Learned estimates of DFT results for materials that may not exist (not simulated directly).

Calculations on LaAg(CO3)2 (Pmc21) with ML-PBE0 yield an estimated bandgap energy of 5.5 eV.
With an ML model of a dielectric-dependent hybrid with spin–orbit coupling, we obtain for the KTa0.5Nb0.5O3–K0.5Ag0.5NbO3 heterointerface (substrate: CaSnO3(001)) (remark: this method failed a lab check) a barrier height for holes going from KTa0.5Nb0.5O3 to K0.5Ag0.5NbO3 of -0.5 eV.
Calculations on ThZr2V6O21 (P212121) with ML-DFT (r2SCAN) yield a ΔH_f of -2.9 eV atom⁻¹.
With ML-DFT (r2SCAN), we obtain for an In2Se5(110) slab (I4/m) a valence band maximum below the vacuum level of 5.9 eV.
Calculations on a neutral O vacancy in Ba(O2)2 (P42/mnm) (O-rich) with ML-DFT (r2SCAN) yield an E_f of 0.2 eV.
Calculations on the In0.75Ga0.25As–In0.1875Al0.8125As0.6875Sb0.3125 heterointerface (substrate: GaSb(001)) with ML-HSE06 with spin–orbit coupling (remark: this method failed a lab check) yield a barrier height for electrons going from In0.75Ga0.25As to In0.1875Al0.8125As0.6875Sb0.3125 of 1.1 eV.
Calculations on Ba7Th(BO3)6 (R-3) with ML-DFT (r2SCAN) yield an ε_elec from r2SCAN of 3.1.
Calculations on a CuZn (110) coating on CaZrO3 (001) (orthorhombic perovskite structure) with ML-r²SCAN+rVV10 with HSE06 band edges yield an electron barrier height of 1.9 eV.
Calculations on Ra5Cd3Sb (Cmcm) with ML-r²SCAN+D4 yield an elastic shear modulus of 10 GPa.
With ML-DFT (r2SCAN), we obtain for SrSbS2F (Pca21) an ε_elec from r2SCAN of 7.0.
With ML-r²SCAN+rVV10, we obtain for 1L-GaS on an Ir (110) electrode an unrelaxed interfacial cleavage energy of 1.4 J/m².
With ML-DFT (r2SCAN), we obtain for Sc2In8NiPd (I4/mmm) a room-temperature resistivity of 17 μΩ·cm.
With ML-DFT (PBEsol), we obtain for Zr7VFeNi7As8 (Pm) a ΔH_f of -0.9 eV atom⁻¹.
With ML-r²SCAN+U, we obtain for HfSnO4 (P2/c) an estimated bandgap energy of 4.2 eV.
With ML-RPBE, we obtain for the (0001) surface of MgRuIr6 (R3c) a RPBE ΔE_ads(*H) of -0.5 eV.
With ML-r²SCAN+rVV10, we obtain for a δ-ZnCl2 (110)/fluorite CaF2 (111) stack (remark: this method failed a lab check) a work of separation of 0.4 J/m².
Calculations on Ba2AgBi (Fm-3m) with ML-DFT (r2SCAN) yield a valence-band hole effective mass of 0.19 m_e.
Calculations on a RbZnInSbAs(210) slab (Pnma) with ML-r²SCAN+rVV10 yield a valence band maximum below the vacuum level of 3.9 eV.
With ML-r²SCAN+rVV10, we obtain for CsNa2BSeS2 (Pmmn) a bulk modulus K of 23 GPa.
Calculations on K3Ca2NpSe6 (C2/m) with ML-r²SCAN+rVV10 yield an effective mass of electrons of 5 m_e.
With ML-r²SCAN+rVV10, we obtain for the neutral Te vacancy in LaSb3Te6 (R-3m) (Te-rich) an E_f of 1.6 eV.
Calculations on a La12Co5Sn(001) slab (Immm) with ML-RPBE yield a RPBE ΔE_ads(*O) of -2.8 eV.
Calculations on the SrTiO3–BaHf0.25Ge0.75O3 heterointerface (substrate: SrTiO3(001)) with an ML model of a dielectric-dependent hybrid with spin–orbit coupling (remark: this method failed a lab check) yield a barrier height for holes going from SrTiO3 to BaHf0.25Ge0.75O3 of 0.4 eV.
With ML-DFT (r2SCAN), we obtain for SrCdP2O7 (P21/c) a ΔH_f of -2.6 eV atom⁻¹.